Approximate values: calculated results with some random noise added.

The approximate r2SCAN (VASP, on a learned potential's structure, cutoff ev: 450, mesh ang: 32) data give the grain boundary segregation energy per defect for a Σ5(310) grain boundary in Cu, second form, with C in hole 2 and S for its tight atom as -0.6 eV.
Modelling a Σ = 13 (134) tungsten grain boundary with H inserted into interstice 2 with approximate HSE06 (Ansatz, on a learned potential's structure, mesh ang: 24), one finds that the grain boundary segregation energy per defect is about -0.62 eV.
In the approximate r2SCAN (VASP, on a learned potential's structure, mesh ang: 32) description of a Σ11(113) grain boundary in Rh with Si in hole 1, the grain boundary segregation energy per defect is about -0.61 eV.
According to approximate r2SCAN (VASP, on a learned potential's structure, cutoff ev: 450, mesh ang: 45), the grain boundary segregation energy per defect for the Ir Σ19(331) GB with interstitial O at site 1 equals -1.47 eV.
According to approximate DFT-r2SCAN, the grain boundary segregation energy per defect for Mo Σ3(112) GB + V_Mo (loose site) + V_Mo (tight site) in a 4× cell equals -0.81 eV.
The approximate r2SCAN (Ansatz, grain ang: 14, mesh ang: 32, relaxed ang: 10) result for the grain boundary segregation energy per defect of the Co Σ19(331) GB with interstitial F at site 1 is -1.8 eV.
System: the second structure of the Σ = 5 (310) boundary in copper with C occupying interstice 2 and S replacing the tightly packed Cu atom; functional: approximate r2SCAN (VASP, on a learned potential's structure, cutoff ev: 450, grain ang: 15, mesh ang: 32, relaxed ang: 11); grain boundary segregation energy per defect: about -0.52 eV.
The table lists the approximate r2SCAN (Ansatz, on a learned potential's structure, grain ang: 14, mesh ang: 24) grain boundary segregation energy per defect for a Σ3(112) grain boundary in W with H at interstitial site 3 and substitutional Si at the tight site as about -0.06 eV.
If you need the grain boundary segregation energy per defect for the Cu Σ5(310) GB with interstitial S (site 1) and substitutional O (large-volume site), approximate r2SCAN (Ansatz, relaxing) gives about -0.75 eV.
